Surrogate-model predictions

## monoclinic HfO2 (P21/c), single N interstitial and Lu occupying one Hf site on neighbouring sites
estimated HSE06 results
remark: shallow levels aren't counted
energy of the +2/+1 transition above the valence band top: 1.25 eV

## SiC (F-43m), H on C moving with a neighbouring V_C with charge -1, 3C
ML-r2SCAN results
migration energy: 3.06 eV